Machine-learning estimates, not calculations

marcasite-type NiSb2 (010) deposited on cubic TiN (100)
functional: ML-predicted r2SCAN+rVV10
separation work: 0.95 J/m2

hexagonal TaB2 (0001) deposited on chalcopyrite CuInTe2 (103)
functional: ML-predicted r2SCAN+rVV10
remark: this method failed a lab check: work of separation
separation work: 2.85 J/m2

Fm-3m NiSi2(111) on P-3m1 Sm2O2S(0001)
functional: ML-predicted r2SCAN+rVV10
remark: this method failed a lab check: work of separation
separation work: 1.99 J/m2

Pm-3n W(110) on I4/mmm La2BiO2(101)
functional: ML-predicted r2SCAN+rVV10
separation work: 2.69 J/m2

CoAl (110)/PbO (001)
functional: ML-predicted r2SCAN+rVV10
remark: this method failed a lab check: a work of adhesion's change between two substrates
ideal work of separation (W_sep): 0.75 J/m2

hexagonal Zr5Al3C (10-10) deposited on cubic ScPt3 (100)
functional: ML-predicted r2SCAN+rVV10
separation work: 5.11 J/m2

K(110) on AlPO4(10−12) (berlinite structure)
functional: ML-predicted r2SCAN+rVV10
remark: this method failed a lab check: a work of adhesion's change between two substrates
ideal work of separation (W_sep): 0.52 J/m2

Al3Sc (111)/CaMoO4 (112)
functional: ML-predicted r2SCAN+rVV10
remark: this method failed a lab check: a work of adhesion's change between two substrates
ideal work of separation (W_sep): 0.94 J/m2

delafossite PtCoO2 (0001) deposited on hexagonal NbSe2 (0001)
functional: ML-predicted r2SCAN+rVV10
separation work: 3.01 J/m2

Au (001)/YF3 (010)
functional: ML-predicted r2SCAN+rVV10
remark: this method failed a lab check: a work of adhesion's change between two substrates
ideal work of separation (W_sep): 0.39 J/m2

tetragonal Sr3Ti2O7 (001) deposited on CsCl-type TlCl (100)
functional: ML-predicted r2SCAN+rVV10
separation work: 0.36 J/m2

orthorhombic Pd7Se4 (110) deposited on tetragonal SrMoO4 (101)
functional: ML-predicted r2SCAN+rVV10
remark: this method failed a lab check: work of separation
separation work: 0.71 J/m2